Estimates for ideal, clean interfaces

P4/mmm PdHg(111) on Pm-3m SrHg(100) | estimated r2SCAN+rVV10 | work of separation per unit area: 2.38 J/m²
fcc Ag(110)/scheelite-type CaZnF4(101) interface | estimated r2SCAN+rVV10 (remark: this method failed a lab check: work of separation) | work of separation per unit area: 0.68 J/m²
orthorhombic YSi(010)/tetragonal Tb2O2Te(101) interface | estimated r2SCAN+rVV10 (remark: this method failed a lab check: work of separation) | work of separation per unit area: 1.52 J/m²
marcasite-type NiSb2(010)/cubic LuMg(100) interface | estimated r2SCAN+rVV10 | work of separation per unit area: 2.44 J/m²
cubic MgAu(100)/cubic TiN(100) interface | estimated r2SCAN+rVV10 | work of separation per unit area: 1.38 J/m²
tetragonal MoO2(101)/orthorhombic LaGaO3(110) interface | estimated r2SCAN+rVV10 (remark: this method failed a lab check: work of separation) | work of separation per unit area: 2.04 J/m²
hexagonal MgTe(10-10)/antifluorite Na2Te(111) interface | estimated r2SCAN+rVV10 | work of separation per unit area: 0.39 J/m²
Heusler Co2FeSi(110)/cubic RbBr(110) interface | estimated r2SCAN+rVV10 (remark: this method failed a lab check: work of separation) | work of separation per unit area: 0.53 J/m²
TiAl(101)/Mo-terminated Mo2B(001) | estimated r2SCAN+rVV10 (remark: this method has passed no lab check, and failed one on pairs that react) | interface separation energy: 4.58 J/m²
Fm-3m BaSe(100) on Pm-3m CsPbF3(110) | estimated r2SCAN+rVV10 | work of separation per unit area: 0.41 J/m²
P-6m2 WN(0001) on Pnma Mg2SiO4(100) | estimated r2SCAN+rVV10 (remark: this method failed a lab check: work of separation) | work of separation per unit area: 1.57 J/m²
tetragonal CoPt(100)/monoclinic Pt3Si(10-1) interface | estimated r2SCAN+rVV10 | work of separation per unit area: 3.69 J/m²
trigonal Ta2C(0001)/CsCl-type TmTl(111) interface | estimated r2SCAN+rVV10 | work of separation per unit area: 3.1 J/m²
tetragonal Zr2Si(001)/tetragonal BaS3(001) interface | estimated r2SCAN+rVV10 (remark: this method failed a lab check: work of separation) | work of separation per unit area: 3.98 J/m²
α-Pt2Si(101)/hexagonal Pt2Ge(10-10) interface | estimated r2SCAN+rVV10 | work of separation per unit area: 2.95 J/m²
fcc Au(100)/rhombohedral PtTe(0001) interface | estimated r2SCAN+rVV10 | work of separation per unit area: 1.22 J/m²
Sb(0001)/WSi2(110) | estimated r2SCAN+rVV10 (remark: this method has passed no lab check, and failed one on pairs that react) | interface separation energy: 1.46 J/m²
Cmcm Zr3AlN(001) on P63/mmc YSF(0001) | estimated r2SCAN+rVV10 (remark: this method failed a lab check: work of separation) | work of separation per unit area: 1.24 J/m²
cubic LuMg(110)/cubic CdF2(110) interface | estimated r2SCAN+rVV10 (remark: this method failed a lab check: work of separation) | work of separation per unit area: 3.6 J/m²
bcc W(100)/tetragonal ZnF2(100) interface | estimated r2SCAN+rVV10 (remark: this method failed a lab check: work of separation) | work of separation per unit area: 2.27 J/m²
Im-3m Nb(100) on Cmcm SrSn(001) | estimated r2SCAN+rVV10 | work of separation per unit area: 1.96 J/m²
B2 TiRe(110)/hcp Tl(10-11) interface | estimated r2SCAN+rVV10 | work of separation per unit area: 2.26 J/m²
hexagonal SrAg5(0001)/hexagonal Tm(0001) interface | estimated r2SCAN+rVV10 | work of separation per unit area: 2.56 J/m²
tetragonal Ta5Ge3(101)/tetragonal Ti3Ge(101) interface | estimated r2SCAN+rVV10 | work of separation per unit area: 4.05 J/m²